Ta2Ni7GeS11 (F-43m) by ML-HSE06 => predicted energy gap 0.5 eV
(10-11) Co3O8 surface (R-3) by ML-r²SCAN => r²SCAN adsorption energy of O 2.8 eV
Pb(111) deposited on scheelite-type CaWO4(001) by ML-r²SCAN+rVV10 (remark: this method failed a lab check) => interface separation energy 0.3 J m-2
CdGaAsS (Pca21), neutral S vacancy, S-rich by ML-r²SCAN+rVV10 => ΔEf 3.1 eV